Surrogate-model predictions

ML-estimated r2SCAN+rVV10 run on W(110)/PbF₂(111) interface (remark: this method failed a lab check: a work of adhesion's change between two substrates) finished: work of separation = 1.1 J/m²
ML-estimated r2SCAN+rVV10 run on Fddd Ag₂SO₄(011)/R-3 CaSnO₃(10-14) junction finished: work of separation = 1.2 J/m²
ML-estimated r2SCAN+rVV10 run on Cc Ga₂Se₃(010)/Cmcm AgCuS(110) junction finished: work of separation = 0.6 J/m²
ML-estimated r2SCAN+rVV10 run on F-43m CdTe(100)/P4₂/mnm MgF₂(100) junction finished: work of separation = 0.3 J/m²